# Neural-network predictions for real and hypothetical materials

MgSn4Te5 (Cmmm)
functional: ML-r2SCAN+rVV10
density: 6.05 g/cm³

In2NiTe3Au4S3 (P2/m)
functional: ML-r2SCAN+rVV10
density: 7.99 g/cm³